Machine-learning estimates for materials that may not exist:

- CuCdZnTe3 in #164: ML-HSE06 predicted electronic band gap 0.00 eV
- W2Si3As3Te4 in P-3: ML-HSE06 predicted electronic band gap 1.20 eV
- cubic RuSe2(100) grown on kesterite-type Cu2ZnSnS4(100): ML-r²SCAN+rVV10 with HSE06 band edges VBM of the film relative to the substrate -0.37 eV
- Ti5InC2 in #71, (015)-oriented surface: ML-r2SCAN surface formation energy 2.14 J/m2
- Ga0.375In0.625Sb/InSb, pseudomorphic on GaSb(001): ML-HSE06 with spin–orbit coupling (remark: this method failed a lab check) VBM of the first layer relative to the second layer -0.11 eV
- Zr3Fe3Sb3W2O24 in #166: ML-HSE06 predicted electronic band gap 3.62 eV
- Tl2HgBiBr6 in #225, (111)-oriented surface: ML-r²SCAN+rVV10 ionisation energy 5.93 eV
- Cu in Fm-3m, dilute Cr solute: ML-r2SCAN heat of solution with respect to the pure elemental solute 0.62 eV